# A fitted model's guesses for real and hypothetical materials (not simulated directly)

[ML-r2SCAN+rVV10] (40-1)-oriented monoclinic Ba₇SrS₁₂ surface [Cm]: surface energy γ = 0.55 J m⁻²
[ML-r2SCAN+rVV10] (1-11)-oriented triclinic C₁₅H₁₃N₃OS₂ surface [P-1]: surface energy γ = 0.13 J m⁻²
[ML-r²SCAN] (010)-oriented orthorhombic YZnAl₂ surface [Cmcm]: surface energy γ = 1.25 J m⁻²
[ML-r²SCAN] (11-2)-oriented monoclinic CsNi₂As₂ surface [C2/m]: surface energy γ = 0.42 J m⁻²
[ML-r²SCAN] (01-1)-oriented triclinic Fe₁₁O₁₅N surface [P1]: surface energy γ = 1.15 J m⁻²
[ML-r²SCAN] LaTaCuSi [Cmmm], (221) surface: surface energy γ = 1.41 J m⁻²
[ML-r2SCAN+rVV10] TlInBr3 [F222], (100) surface: surface energy γ = 0.19 J m⁻²
[ML-r²SCAN] CaCu6Si2 [P4/mmm], (001) surface: surface energy γ = 1.32 J m⁻²
[ML-r²SCAN] (100)-oriented tetragonal ScRu₄P₃ surface [P4/mmm]: surface energy γ = 1.71 J m⁻²
[ML-r²SCAN] (20-21)-oriented hexagonal SbRu₃ surface [P6₃/mmc]: surface energy γ = 1.39 J m⁻²
[ML-r²SCAN] (10-10)-oriented hexagonal Mg₃Ti₈Be₆Si₂C₆ surface [P6₃/m]: surface energy γ = 1.94 J m⁻²
[ML-r2SCAN+U] (601)-oriented monoclinic ZnCo₄Fe₆GeO₁₆ surface [Cm]: surface energy γ = 1.30 J m⁻²